Machine-learning estimates, not calculations

Q: What does ML-HSE06 give for the As_O-Cl_i complex in monoclinic Ga2O3?
A: The binding energy (positive if they attract) (As_O(-1) + Cl_i(0) → As_O–Cl_i(-1)) is 0.47 eV.

Q: What does ML-predicted HSE06 give for one Cu atom in an interstitial position directly beside N at an interstitial site in monoclinic HfO2?
A: The binding energy (Fermi level at the host's own trapped hole's level) is -1.42 eV.

Task: estimate the ML-HSE06 result for a complex of Zr in place of one In atom and a V_P vacancy in ZB InP.
Answer: neutral-state association energy 0.87 eV

Task: estimate the ML-predicted HSE06 result for the nearest-neighbour configuration of a single B atom replacing Zn and P on the Zn sublattice in InGaZnO4 [P2/m] (an ordered alloy).
Answer: binding energy (positive if they attract) (B_Zn(+1) + P_Zn(+1) → B_Zn–P_Zn(+2)) 0.22 eV

Task: estimate the estimated HSE06 result for a complex of a Mg_Zr substitution and a copper atom at an interstitial site in HfZrO4 [Pc] (an ordered alloy) (remark: shallow levels aren't counted).
Answer: thermodynamic charge transition level (+1/0) from the valence band 1 eV

Q: What does surrogate HSE06 give for the Mn_Si-W_Hf pair in HfSiO4 [I41/amd] (remark: shallow levels aren't counted)?
A: The +3/+2 thermodynamic level (from VBM) is 0.91 eV.

Task: estimate the estimated HSE06 result for P substituting for Si paired with substitutional Y on the Si site at nearest-neighbour distance in β-Si3N4 (remark: shallow levels aren't counted).
Answer: transition level below conduction band (0/-2) 1.34 eV

Task: estimate the surrogate HSE06 result for Fe on Sn's site next to N on O's site in rutile SnO2 (remark: shallow levels aren't counted).
Answer: thermodynamic +5/+4 level above the valence band 0.46 eV

Task: estimate the ML-estimated HSE06 result for the first-neighbour pair formed by the B-on-C substitution and the Cr-on-C substitution in 4H-SiC.
Answer: binding energy when E_F lies at the valence band's top 0.61 eV

Q: What does surrogate HSE06 give for interstitial Cl next to interstitial N in wurtzite GaN?
A: The neutral binding energy is 1.7 eV.

Task: estimate the ML-predicted HSE06 result for Ta substituting for Ga paired with the As vacancy in In0.5Ga0.5As, with In and Ga in alternate (001) planes (the real alloy is mostly random).
Answer: binding energy for Ta_Ga(+1) + v_As(+1) → Ta_Ga–v_As(+2) 0.04 eV

Task: estimate the surrogate HSE06 result for the nearest-neighbour pair of the K_Zn substitutional defect and Se at a site normally held by O in wurtzite ZnO.
Answer: binding energy of the pair in charge state 0 0.92 eV